Machine-learning estimates, not calculations

{"compound": "theta-alumina", "space_group": "C2/m, monoclinic", "system": "pair made of a substitutional Sc impurity at the Al site and a N interstitial", "method": "ML-estimated hybrid DFT (HSE06)", "binding energy of the complex (neutral defects, energy released on pairing) [eV]": 0.21}
{"compound": "GaAs (gallium arsenide)", "system": "pair made of an As-on-Ga antisite defect and a F interstitial", "method": "ML-estimated hybrid DFT (HSE06)", "binding energy of the complex (neutral defects, energy released on pairing) [eV]": 1.23}